Neural-network predictions (not simulated directly):

- MgCO3(10−14)–Ca(001) interface: ML-r2SCAN+rVV10 with HSE06 band edges ΦBn 1.33 eV
- Ba(110) on LaAlO3(10−14) (rhombohedral perovskite structure): ML-r2SCAN+rVV10 with HSE06 band edges ΦBn 0.64 eV
- SrO-terminated SrTiO3(001)–CuAu(101) interface: ML-r2SCAN+rVV10 with HSE06 band edges ΦBn 1.51 eV
- Au(001) on SrO-ended SrTiO3(001) (cubic perovskite structure): ML-r2SCAN+rVV10 with HSE06 band edges ΦBn 1.93 eV
- BiOCl(001)–Nb(110) interface: ML-r2SCAN+rVV10 with HSE06 band edges ΦBn -0.09 eV
- Ti(0001) on Zr-ended CaZrO3(010) (orthorhombic perovskite structure): ML-r2SCAN+rVV10 with HSE06 band edges ΦBn 1.28 eV
- YOF(0001)–Pt3Sn(111) interface: ML-r2SCAN+rVV10 with HSE06 band edges ΦBn 3.85 eV
- CdF2(110)–Ta(110) interface: ML-r2SCAN+rVV10 with HSE06 band edges ΦBn -0.02 eV
- Ta3N5(110)–Rh(111) interface: ML-r2SCAN+rVV10 with HSE06 band edges ΦBn 0.74 eV
- Ag(001) on Si-ended La2SiO5(010) (X1 oxyorthosilicate structure): ML-r2SCAN+rVV10 with HSE06 band edges ΦBn 2.30 eV
- Al(111) on SrF2(110) (fluorite structure): ML-r2SCAN+rVV10 with HSE06 band edges ΦBn 2.62 eV
- Ta3N5(011)–Bi(0001) interface: ML-r2SCAN+rVV10 with HSE06 band edges ΦBn 0.05 eV
- AlF3(10−10)–Ce(111) interface: ML-r2SCAN+rVV10 with HSE06 band edges ΦBn 2.62 eV
- Cu(001) on HfSiO4(100) (zircon structure): ML-r2SCAN+rVV10 with HSE06 band edges ΦBn 2.54 eV
- Y2Si2O7(110)–Cd(0001) interface: ML-r2SCAN+rVV10 with HSE06 band edges ΦBn 2.41 eV
- Sb2O3(100)–Ag(001) interface: ML-r2SCAN+rVV10 with HSE06 band edges ΦBn 0.96 eV
- β-silicon nitride-structured Si3N4(10−10)–Pb(001) interface: ML-r2SCAN+rVV10 with HSE06 band edges ΦBn 3.60 eV
- TeO2(101)–Sb(0001) interface: ML-r2SCAN+rVV10 with HSE06 band edges ΦBn 1.66 eV
- NaTaO3(001)–NiAl(110) interface: ML-r2SCAN+rVV10 with HSE06 band edges ΦBn 0.09 eV
- ZnO(11−20)–NiAl(110) interface: ML-r2SCAN+rVV10 with HSE06 band edges ΦBn -0.07 eV
- Pd(001) on BeO(11−20) (wurtzite structure): ML-r2SCAN+rVV10 with HSE06 band edges ΦBn 5.65 eV
- SnO2(101)–Ru(0001) interface: ML-r2SCAN+rVV10 with HSE06 band edges ΦBn 0.18 eV
- TiAl(101) on BaSO4(001) (baryte structure): ML-r2SCAN+rVV10 with HSE06 band edges ΦBn 3.00 eV
- Na(110) on Y2Si2O7(110) (thortveitite structure): ML-r2SCAN+rVV10 with HSE06 band edges ΦBn 1.31 eV
- α-cristobalite-structured SiO2(111)–NiAl(110) interface: ML-r2SCAN+rVV10 with HSE06 band edges ΦBn 4.49 eV
- SrMoO4(001)–Ir(111) interface: ML-r2SCAN+rVV10 with HSE06 band edges ΦBn 1.37 eV
- Sn(100) on BaO-ended BaTiO3(001) (cubic perovskite structure): ML-r2SCAN+rVV10 with HSE06 band edges ΦBn 1.17 eV
- SnO2(110)–Ba(110) interface: ML-r2SCAN+rVV10 with HSE06 band edges ΦBn -0.73 eV
- In(101) on B2O3(01−11) (trigonal boria structure): ML-r2SCAN+rVV10 with HSE06 band edges ΦBn 2.67 eV
- Ta3N5(110)–Fe(110) interface: ML-r2SCAN+rVV10 with HSE06 band edges ΦBn 0.33 eV
- MoO3(100)–CuPd(110) interface: ML-r2SCAN+rVV10 with HSE06 band edges ΦBn 0.38 eV
- YAlO3(010)–In(101) interface: ML-r2SCAN+rVV10 with HSE06 band edges ΦBn 3.52 eV